ML-r2SCAN with hybrid band edges predicts that Ta₀.₆Al₀.₄O₁.₈N₀.₂ on top of 4H-SiC (remark: a learned potential made the glass; this method failed a lab check) has an electron barrier height of 0.3 eV. ML-r2SCAN with hybrid band edges predicts that Al₀.₉Sn₀.₁O₀.₉₄N₀.₄ on top of GaN (remark: a learned potential made the glass; this method failed a lab check) has an electron barrier height of 0.9 eV. ML-r2SCAN with hybrid band edges predicts that Ba₀.₆Si₀.₄O₁.₂N₀.₁₃ on top of AlGaAs₂ (remark: a learned potential made the glass; this method failed a lab check) has an electron barrier height of 1.3 eV. ML-r2SCAN with hybrid band edges gives Zn₀.₉Y₀.₁O₁.₀₅ on top of GaN (remark: a learned potential made the glass; this method failed a lab check) an electron barrier height of -0.6 eV.